# Surrogate-model predictions for real and hypothetical materials (not calculations)

P-62m TaN(10-11) on a R-3m NaErS2(0001) substrate | ML-r2SCAN+rVV10 (remark: this method failed a lab check) | separation work 0.57 J/m2
CuAu(101) on OsB2(110) (ruthenium diboride structure) | ML-r2SCAN+rVV10 (remark: this method failed a lab check) | ideal work of separation (W_sep) 2.87 J/m2
a-Hf2Ta2O9 deposited on InGaSb2 | ML-r2SCAN with hybrid band edges (remark: a learned potential made the glass; this method failed a lab check) | conduction-band edge of Hf2Ta2O9 above that of InGaSb2 2.41 eV
ThFeN2 (space group #8) | ML-DFT (PBEsol) | bulk elastic modulus 188 GPa